Machine-learned estimates follow: all values approximate what the named method would give, and none is a calculation or measurement. Some random noise has been added.

Our ML-DFT (r2SCAN) estimate of the dopant segregation energy for one S atom in place of a host Si atom located at the Si(001)/Cr3Ga (relaxed from COD 1524415) boundary (remark: an idealized interface) is -2.1 eV.
Q: What is the ML-hybrid DFT (HSE06) E_bind for neutral defects (energy cost of separating the pair) for the nitrogen–nickel complex (N_i–Ni_Cu) in cuprite (red copper oxide)? A: 1.79 eV.
In ML-hybrid DFT (HSE06), the complex binding energy (neutral defects, positive if bound) associated with Nb_Ge-N_i in zinc-blende Si0.5Ge0.5 (long-range-ordered alloy) is about 2.84 eV.
The predicted E_bind (> 0 is attractive) for neutral defects for substitutional palladium on the germanium site paired with cobalt at an interstitial site (Pd_Ge–Coᵢ) in zinc-blende Si₀.₅Ge₀.₅ (an ordered alloy), using ML-hybrid DFT (HSE06), is about 1.5 eV.
Going by ML-DFT (r2SCAN), the segregation energy (best interface site versus semiconductor bulk, negative values favour pile-up) for substitutional S on the Ge site at the interface of Tl (hcp) on Ge(001) (remark: an idealized interface) should be -2.22 eV.
Modelling a film of Nb(110) on Mo2C(111) (ζ-Fe2N structure) with 0.77 ML of B at the interface (remark: this method has passed no lab check, and failed one on pairs that react) with ML-r2SCAN+rVV10, one finds that the film-substrate work of separation (including relaxation, with the impurity remaining on the surface where it is more stable) is 4.7 J/m2.
The ML-hybrid DFT (HSE06) number for the binding energy (positive if they attract) (between neutral defects) of interstitial Hf next to interstitial S in diamond-cubic Ge (Fd-3m) is 1.2 eV.
With exchange and correlation described by ML-DFT (r2SCAN), the segregation energy (energy change on moving the dopant from inside the semiconductor to its most stable interface site) for an interface between Gd and Si(001) containing Na at an interstitial site (remark: an idealized interface) is -2.6 eV.
For the capture energy (drop in energy on adding one neutral interstitial to the neutral cluster) of the Ni interstitial held at a vacant site bordered by two Zn in substitutional positions in Si-I, ML-hybrid DFT (HSE06) yields 1.9 eV.
The relaxed separation work (lower of the values for leaving the impurity on the film or on the substrate) for the Nb(110)/YF3(010) (β-YF3 structure) boundary decorated with 1.3e15 Zr atoms per square centimetre (remark: not checked against measurements), according to ML-DFT (r2SCAN), is 0.61 J/m2.
For the bulk-to-interface transfer energy (dopant energy at the best interface site minus that in the semiconductor) of one Sc atom in an interstitial position at the Zr5Ge3 (Mn5Si3 type)/Si(001) interface (remark: an idealized interface), ML-DFT (r2SCAN) yields -3.35 eV.
The interfacial work of separation (both surfaces relaxed, impurity retained by the one that binds it more strongly) obtained with ML-r2SCAN+rVV10 for the W(110)/NaF(001) (rock salt structure) interface with 2/3 ML of F (remark: this method failed a lab check: a work of adhesion's change between two substrates) is 0.4 J/m2.
Evaluating the interstitial-to-cluster binding energy for Na at an interstitial site bound to a dopant-vacancy complex of composition In3V in diamond-cubic germanium (No. 227) (remark: all defects neutral) with ML-hybrid DFT (HSE06) gives 1.1 eV.
The predicted E_bind for neutral defects (positive if bound) for the Cuᵢ–Nᵢ pair in α-SnO, using ML-hybrid DFT (HSE06), is 1.5 eV.
Using ML-hybrid DFT (HSE06), we find that the pairing energy for neutral defects (energy released on pairing) for the Br–Ru complex (Br$_\text{Si}$–Ru$_\text{Ge}$) in zinc blende SiGe (ordered alloy) is 1.8 eV.
As for a complex of C at an interstitial site and Fe at an interstitial site in zinc-blende Si₀.₅Ge₀.₅ (alloy with ordered site occupancy), the binding energy (positive if they attract) (between neutral defects) with ML-hybrid DFT (HSE06) comes out at about 1.95 eV.
System: the VN (rock salt)/Si(111) heterointerface hosting As at a site normally held by Si (remark: an idealized interface); functional: ML-DFT (r2SCAN); segregation energy (negative when the best interface site is more stable than a site inside the semiconductor): about -0.51 eV.
